Calculated results with some random noise added

We ran approximate HSE06 on the Ti_Hf-V_O pair in monoclinic HfO2 in P21/c and found that its charge-conserving binding energy for Ti_Hf(-1) + v_O(0) → Ti_Hf–v_O(-1) is -0.05 eV. We ran approximate HSE06 on the first-neighbour pair formed by H at an interstitial site and substitutional Ga on the In site in bixbyite In2O3 and found that its binding energy, neutral complex from neutral partners is 0.04 eV.